Output of a DFT surrogate for materials that may not exist:

According to ML-DFT (r2SCAN), Sr2CoRuO6 in P4/mbm has an E_form of -2.1 eV atom⁻¹.
According to ML-hybrid DFT (HSE06), amorphous Si0.85Sc0.15O1.003N0.615 (remark: a learned potential made the glass) has an estimated electronic band gap taking tail states into account of 4.2 eV.
At the ML-DFT (r2SCAN) level, AuFe6Nb4Si in P-3m1, #164 shows a shear modulus of 89 GPa.
At the ML-DFT-PBEsol level, TiTa3C2 in P-3m1 shows a shear modulus of 121 GPa.
According to ML-DFT (r2SCAN), Ti2CAs(0001) surface in P63/mmc, #194 has a r2SCAN-calculated adsorption energy E_ads for NH3 of -1.5 eV.
At the ML-r2SCAN+U+rVV10 level, ScCuO3 in P63/mmc, #194 shows a shear modulus of 74 GPa.
At the ML-r2SCAN+rVV10 level, AlY3TeO2 in Cm, #8 shows a bulk elastic modulus of 80 GPa.
According to ML-r2SCAN+rVV10 with HSE06 band edges, a native tellurium interstitial (Te_{i}) in Cd4TeSe3 in R3m, #160 (in the growth that favours it most) (remark: further charges may be stable) has a defect formation energy with E_F halfway between the VBM and CBM of 1.9 eV.
According to ML-r2SCAN with HSE06 band edges, a selenium-on-tungsten antisite defect (SeW) in W2BaSeO9 in P21/c, #14 (remark: further charges may be stable) has a donor level (+/0) above E_v of 1.2 eV.
According to ML-r2SCAN+rVV10 with HSE06 band edges, the WS2(0001)/Tm2O2S(0001) heterointerface, fit 2 (remark: 4f levels left out) has a valence band offset ΔE_v (positive if lower in Tm2O2S) of 0.5 eV.
According to ML-r2SCAN with HSE06's shift, amorphous As35Se65 (remark: a learned potential made the glass; this method failed a lab check) has an estimated band gap energy by the Tauc method of 1.6 eV.
According to ML-r2SCAN+rVV10, monolayer Bi2Te3 on AuAl2(111) has an unrelaxed interfacial cleavage energy of 0.7 J/m^2.